Estimates, from a fitted model

compound | ML-estimated band gap E_g [electron volts]
YGe₀.₅Se₁.₅VO₈ is 2.87
SrNa1.84Li0.16GeS4 is 3.78
Al₀.₉₇B₀.₀₃As is 2.12
ScTa₂N₀.₉₈Br₀.₀₂O₅ is 2.74
Te₈Pb₅Au is 0.24
LaLi(CO₃)₂ is 6.66
Cu2ZnSn0.61Si0.39S4 is 1.88
Tl₃TaO₄ is 2.76
Ge₂SbO₂I₃ (Cmcm) is 1.93
BiNaO₀.₀₅S₁.₉₅ is 0.96
Ba₀.₇Sr₀.₃SnS₂ is 2.20
Rb₉Al₁₃S₂₄ is 4.26
Cs3GaN2 is 1.47
Mg₂.₉₂Zn₀.₀₈Sb₂ is 0.86
Cd₁₂Ge₁₆.₉₇Si₀.₀₃B₈O₅₈ is 4.34
RbAsO₃ is 4.91
CsSbTe₃ is 0.81
NaGaP2O6 is 6.15
La₄Zr₃O₁₂ is 5.06
CdTe0.5S0.5 is 1.66
Rb₀.₉₈Cs₀.₀₂ScS₂O₆ (Pnma) is 5.58
K₂MgSn₀.₉₄Pb₀.₀₆O₄ is 3.75
HgTe₀.₉₅Sn₀.₀₅Br is 1.89
CaMgO₂ is 6.99
Li₂.₉₉Na₀.₀₁PO₄ is 8.18
W₀.₂Si₀.₈Se₂ is 1.52
BaGdCu₀.₉₈Ag₀.₀₂Se₃ is 1.97
Zn₀.₉₂Mn₀.₀₈S (F-43m) is 3.50
CrSc₂(GeO₂)₆ is 2.47
Zn0.1Ba0.9S is 3.44
Ag₀.₉₄Zr₀.₀₆Cl is 2.99
K6HfCu3Pd2F24 is 2.75